Surrogate-model predictions

| Crystal | Symmetry | System | Theory | Result |
|---|---|---|---|---|
| zinc-blende AlAs | F-43m | 1NN complex of the Ti-on-Al substitution with interstitial Li | estimated HSE06 | binding energy associated with Ti_Al(0) + Li_i(+1) → Ti_Al–Li_i(+1) 0.16 eV |
| monoclinic HfO2 | - | substitutional sodium on the hafnium sublattice beside boron on the hafnium site | ML-estimated HSE06 | binding energy in the neutral charge state 1.73 eV |
| anatase TiO2 | - | missing Ti atom beside B on the Ti site | ML-estimated HSE06 | binding energy (positive if they attract) (B_Ti(+1) + v_Ti(0) → B_Ti–v_Ti(+1)) 1.16 eV |
| beta-Si3N4 | P63/m | substitutional barium on the silicon sublattice next to a missing nitrogen atom | ML-predicted HSE06 | binding energy for Ba_Si(-2) + v_N(0) → Ba_Si–v_N(-2) 3.17 eV |
| wurtzite GaN | - | F on N's site next to S on N's site | ML-predicted HSE06 | binding energy at E_F = the valence band's top -0.79 eV |
| zinc-blende ZnS | F-43m | V_S defect and the Y_Zn substitutional defect side by side | surrogate HSE06 | binding energy of the -1 complex 2.18 eV |
| 2H-AlN | - | In_Al-S_N complex | ML-predicted HSE06 | binding energy (positive if they attract) (In_Al(0) + S_N(0) + e⁻ → In_Al–S_N(-1)) 0.3 eV |
| cubic GaAs | - | Be_Ga-Ta_Ga complex | surrogate HSE06 | binding energy (positive if they attract) (Fermi level at the valence band's top) 0.52 eV |